Estimates, from a fitted model

# ML-estimated hardness H [GPa]; ML-estimated volume per atom [Å³]; ML-estimated Debye characteristic temperature [K]
YbAs₂Au | 2.8 19.86 190
Nd₄Ru₂SiSn₄ | 4.7 23.8 250
Gd₇O₁₂ | 7.3 15.09 370
Mg₄Si₃Te | 3.0 22.7 360
Li₉TbS₆ | 2.2 17.00 440
Pt₅.₅Rh₀.₅ | 0.9 14.94 240
CsCuHfTe₃ | 1.6 31.5 150
Cr₅Te₂ | 3.6 16.44 280